Hf₂Pd₃Hg (#99)
functional: ML-r2SCAN, quasi-harmonic to first order
mean linear thermal expansion at 300 K by r2SCAN: 10.5 10⁻⁶/K

SnSeS (#186), point defect N_S
functional: ML-r2SCAN+rVV10 with HSE06 band edges
remark: further charges may be stable
transition level above valence band (0/-1): 0.94 eV

C₈H₈Cl₂CoN₂S₂ (#15)
functional: ML-HSE06 hybrid DFT
predicted band gap: 3.40 eV

Zr₉ScGaSnGe₃ (#131)
functional: ML-r2SCAN meta-GGA
plasma frequency: 2.72 eV

a-HfO₂ covered by crystalline Nb₃SrC₄, interfacial oxygen 4.5 nm⁻²
functional: ML-r2SCAN meta-GGA
remark: a learned potential made the glass; this method failed a lab check
effective work function: 3.61 eV

Fr₂CdPd(CN)₆ (#225)
functional: ML-r2SCAN meta-GGA
hole mass: 2.23 m_e

glassy Si₂₆.₄Y₁₃O₃₇.₆N₂₃.₁
functional: an ML model of a learned potential
density: 3.63 g/cm³

Ba3CaPd8 (R3m)
functional: ML-r2SCAN meta-GGA
formation energy: -0.61 eV/atom

a-Al₂O₃ covered by crystalline BiWC₂, interfacial oxygen 4.5 nm⁻²
functional: ML-r2SCAN meta-GGA
remark: a learned potential made the glass; this method failed a lab check
effective work function: 4.36 eV

BaCaGeO₄ (#11)
functional: ML-r2SCAN meta-GGA
shear modulus: 21.5 GPa

In0.5625Ga0.4375As0.125P0.875/Ge on GaP0.5Sb0.5(001)
functional: ML-HSE06 + SOC
remark: this method failed a lab check
electron barrier from the first layer into the second: -0.21 eV

BaMg2SiSeS3 (P1)
functional: ML-r2SCAN meta-GGA
hole mass: 1.26 m_e

glassy Se-Si (44 at.% Si, balance Se)
functional: an ML model of a learned potential
density: 3.11 g/cm³

ZnInN (#129)
functional: ML-r2SCAN meta-GGA
shear modulus: 39.0 GPa

SrTi₀.₂₅Hf₀.₇₅O₃/LaScO₃ heterojunction on a (001) BiAlO₃ substrate
functional: an ML model of a dielectric-dependent hybrid + SOC
remark: this method failed a lab check
hole barrier from the first layer into the second: -0.34 eV

CaF₂ (110) (Fm3̄m) with an Ir (111) (Fm3̄m) overlayer
functional: ML-r2SCAN+rVV10
remark: this method failed a lab check
work of separation: 0.63 J/m²